Machine-learning estimates, not calculations

Pt2Ge3(100) deposited on HfRu(110)
functional: ML-estimated r²SCAN+rVV10
W_sep: 3.55 J/m²